# Estimates from a network trained on simulations

| Compound | Theory | Electron barrier [eV] |
|---|---|---|
| Cr(110) on Ta3N5(011) | ML-r2SCAN+rVV10 with HSE06 band edges | 0.12 |
| Ir(001) on ZnTiO3(0001) | ML-r2SCAN+rVV10 with HSE06 band edges | 2.30 |
| Fe(110) on Y2Si2O7(110) | ML-r2SCAN+rVV10 with HSE06 band edges | 2.20 |
| Pb(001) on Si-terminated La2SiO5(010) | ML-r2SCAN+rVV10 with HSE06 band edges | 2.26 |